A fitted model's guesses for real and hypothetical materials (not calculations)

Crystal	Space group	System	Functional	Remark	Result
NiCu3MnLa3P4	P6_3mc, no. 186	(10-10) surface	ML-r²SCAN	-	specific surface energy 1.19 J/m²
ordered ZnSe0.75S0.25	Pmn2_1, no. 31	-	ML-r2SCAN+rVV10	-	effective mass of a hole (m*h) 0.81 m_0
AlHg2AgS4	P-1, no. 2	-	ML-r2SCAN, over all directions	-	electron band mass 0.186 m_0
Ti4InS8	C2/m, no. 12	-	ML-r²SCAN	without LO-TO splitting	maximum zone-center phonon frequency (no LO-TO splitting) 377 cm^-1
TiS2	P-3m1, no. 164	H in an interstitial position	ML-HSE06	further charges may be stable	(+1/0) donor level above the valence band 0.62 eV
SnMgAs2	Pna2_1, no. 33	(320) surface	ML-r2SCAN+rVV10	-	specific surface energy 0.74 J/m²
single-layer HfS2 in contact with Cr(100)	-	-	ML-r2SCAN+rVV10	-	Wad (unrelaxed) 3.32 J/m²
silver containing dissolved hafnium at 900 kelvin	-	-	ML-r²SCAN	-	ΔG_seg (bulk → GB) -0.08 eV